Q: What does ML-LDA give for OsSi₂W₅ [#99]?
A: The shear modulus is 161 GPa.

Q: What does ML-r²SCAN+U and HSE06 give for CoMg₂O₆Sb [#25]?
A: The static k value is 12.5.

Q: What does ML-r2SCAN give for Cr₂Mo₃Rh₂ (100) [#12]?
A: The WF is 4.21 eV.

Task: estimate the ML model of the study of a defect (r²SCAN, against HSE06's band edges) result for the point defect Re_Mo in MoO₃ [#14] (remark: further charges may be stable).
Answer: ΔH_f of the defect at E_F = E_VBM + E_g/2 in its most favorable growth limit -0.32 eV

Q: What does ML-r2SCAN give for the point defect Vac_Ba⁰ in AuBaIn₂ [#63] (Ba-rich conditions)?
A: The ΔE_f is 2.63 eV.

Q: What does ML-r²SCAN+rVV10 give for amorphous Ni75Si25 oxynitride with 41% N (remark: a learned potential made the glass)?
A: The elastic modulus is 113 GPa.

Task: estimate the ML-HSE06 result for C₁₂H₁₁BrO [#2].
Answer: estimated band gap 3.90 eV

Q: What does ML-r2SCAN give for amorphous AlSiOxNy (Al:Si = 83:17, O:N = 89:11) (remark: a learned potential made the glass)?
A: The per-atom formation energy is -2.85 eV atom⁻¹.

Task: estimate the ML-r2SCAN result for Ni2Ge2TeWO12 [Amm2] (remark: without LO-TO splitting).
Answer: highest phonon wavenumber at q = 0 (without LO–TO splitting) 864 cm-1

Task: estimate the ML-r²SCAN with HSE06 band edges result for interstitial O in NaSr4Ru3O12 [P21] (remark: further charges may be stable).
Answer: ε(-/0) − E_v 1.64 eV

Task: estimate the ML-r²SCAN+rVV10 result for amorphous Bi₀.₈₁Si₀.₁₁Zn₀.₀₈O₁.₅₁₅ (remark: a learned potential made the glass).
Answer: elastic modulus 46.5 GPa

Q: What does ML-r²SCAN+rVV10 give for ordered MgTe₀.₇₅S₀.₂₅ [#115]?
A: The average electron effective mass is 0.263 mₑ.

Q: What does ML-r2SCAN give for amorphous Al74B14Ta12 (remark: a learned potential made the glass; the modulus is about 15% above a fully relaxed glass's)?
A: The elastic modulus is 119 GPa.

Q: What does ML-r2SCAN give for Cs2NpO2F4 [C2/m] (remark: without LO-TO splitting)?
A: The highest phonon wavenumber at q = 0 (without LO–TO splitting) is 920 cm-1.

Task: estimate the ML-r2SCAN result for Mg₂O₆SnZr [#146].
Answer: estimated band gap 4.57 eV

Q: What does ML-RPBE give for Fe₄Mg₅ (111) [#229]?
A: The RPBE-calculated oxygen adsorption energy ΔE_O* is -1.71 eV.

Task: estimate the ML-r²SCAN+rVV10 result for amorphous Sc₀.₄₂Hf₀.₄₁La₀.₁₇O₁.₇₀₅ (remark: a learned potential made the glass).
Answer: elastic modulus 127 GPa

Task: estimate the ML-r2SCAN result for amorphous SiTiOxNy (Si:Ti = 96:4, O:N = 74:26) (remark: a learned potential made the glass).
Answer: per-atom formation energy -2.34 eV atom⁻¹

Task: estimate the ML-r²SCAN+rVV10 with HSE06 band edges result for TiN(110)/α-In₂Se₃ monolayer (octahedral In down) (remark: this method failed a lab check).
Answer: Φ_Bn -0.15 eV

Q: What does ML-r2SCAN give for a RuSb/β-Ga₂O₃(100) Schottky junction?
A: The interfacial energy σ is 1.32 J m⁻².

Q: What does ML-r²SCAN+rVV10 with HSE06 band edges give for Ag(110)/HfS₂ monolayer (remark: this method failed a lab check)?
A: The Φ_Bn is 0.23 eV.

Q: What does ML-HSE06 give for amorphous Si55Sr28Y17 oxynitride with 22% N (remark: a learned potential made the glass)?
A: The estimated bandgap with tail states is 4.39 eV.

Task: estimate the ML-r2SCAN result for CrMg₂O₆Pa [#146].
Answer: average electron effective mass 12.2 mₑ

Q: What does ML-HSE06 with spin-orbit coupling where it matters, averaged at 300 K, over all directions give for Al₄MgP₆Si [#4]?
A: The HSE06 mean hole effective mass m_h* is 0.80 mₑ.